Estimates, from a fitted model

Columns: ML-estimated band gap [eV]; ML-estimated mean atomic volume [Å³]; ML-estimated formation enthalpy per atom [eV/atom]; ML-estimated thermal conductivity [W/(m K)]
BaMgTe2 is 2.57, 35, -1.53, 1.15
Rb9CuBi6Br29 is 1.96, 36, -1.25, 0.306
Sr3Ho2(PS4)4 is 3.14, 23, -1.33, 1.01
V2In2O7 is 1.23, 11.3, -2.21, 2.91
BaSb2O4 is 3.32, 19.7, -2.04, 1.75
Pna21 KNa0.25Li0.75ZrGe3H4O11 is 5.09, 12.5, -2.03, 1.46
EuGa2Se0.8Te3.2 is 1.38, 31, -0.98, 1.07
K2EuSnSe5 is 1.42, 30, -1.26, 0.81